Machine-learning estimates, not calculations

- Fm-3m Au (110) on Pnma Pd3B (001): ML-predicted r2SCAN+rVV10 work of separation 2.5 J/m²
- P42/mnm TiO2(101) on P42/mnm GeO2(110): ML-predicted r2SCAN+rVV10 work of separation 1 J/m²
- Fm-3m PaN (111) on Fm-3m Al (111): ML-predicted r2SCAN+rVV10 work of separation 3 J/m²
- Sr-terminated SrSnO3 (010) covered by Au (001): ML-predicted r2SCAN+rVV10 (remark: this method failed a lab check: a work of adhesion's change between two substrates) work of separation 1 J/m²